Estimated by a model fitted to DFT

- LaGa2 (0001)/ZnAs (001): estimated r2SCAN+rVV10 (remark: this method failed a lab check: work of separation) work of separation 1.91 J/m²
- BaF2 (110)/ZnCl2 (010): estimated r2SCAN+rVV10 work of separation 0.62 J/m²
- Re (0001)/BiGaO3 (010): estimated r2SCAN+rVV10 (remark: this method failed a lab check: work of separation) work of separation 0.79 J/m²
- Ir(001) on TiAl-ended Ti3AlC(001) (antiperovskite structure): estimated r2SCAN+rVV10 (remark: this method has passed no lab check, and failed one on pairs that react) work of separation 5.52 J/m²
- TaRu (101)/Co2MnSn (100): estimated r2SCAN+rVV10 work of separation 4.8 J/m²
- Ag (110)/FePd (001): estimated r2SCAN+rVV10 work of separation 2.65 J/m²
- Fm-3m NiSi2(110) on I4/mcm Mo2B(001): estimated r2SCAN+rVV10 work of separation 4.17 J/m²
- HfTe5 (010)/Fe3Al (111): estimated r2SCAN+rVV10 work of separation 1.87 J/m²